crystal; space group; functional; incompressibility [GPa]
Mg4Os7Si6; I4/mmm, No. 139; ML-r2SCAN; 175
RaLaYHfO6; P2_1, No. 4; ML-r2SCAN; 142
Sr3Ga2O6; C2/c, No. 15; ML-r2SCAN; 81
Mo2(PSe4)(P2Se7); C2, No. 5; ML-r2SCAN+U; 18